Rough figures, taken from calculations and perturbed at random

approximate DFT-r2SCAN predicts that Ar diffusing interstitially in MgO (Fm-3m) (rock-salt, charge state 0) has a migration barrier (in all three dimensions) of 0.66 eV.

approximate DFT-r2SCAN predicts that In migration by the vacancy mechanism in Si (Fd-3m) (diamond-cubic, on Si's site, paired with a vacancy of Si, charge -1) (remark: In r2SCAN, at the lowest form, the triplet lies only +0.02 eV from the closed shell before it relaxes, and it has a path only in the smaller cell) has a migration barrier (in all three dimensions) of 1.96 eV.

approximate DFT-r2SCAN gives Br diffusing interstitially in Al2O3 (C2/m) (θ-phase, charge state +1) a migration barrier (along [0 1 0]) of 0.02 eV.

approximate DFT-HSE06 predicts that Ni diffusing interstitially in Al5Y3O12 (Ia-3d) (garnet, charge state +2, unpaired electrons: 2) has a migration barrier (in all three dimensions) of 0.68 eV.

approximate DFT-r2SCAN gives W migration by the vacancy mechanism in TiC (Fm-3m) (rock-salt, on Ti's site, paired with a vacancy of Ti) (remark: The C atoms round a vacancy of Ti can bond to each other in many ways, of which a search meets only some) a migration barrier (in all three dimensions) of 6.55 eV.

approximate DFT-HSE06 gives Be migration by the interstitial mechanism in YF3 (Pnma) (orthorhombic, charge +2) a migration barrier (along [0 1 0]) of 1.19 eV.